crystal & space group & method & conduction-electron spin splitting [meV] \\
\hline
tetragonal Ba2CeW7O25 & P42/mmc & ML-r2SCAN with spin–orbit coupling & 0.0 \\
orthorhombic HfTe2O8 & Pmn21 & ML-r2SCAN with spin–orbit coupling & 0.0 \\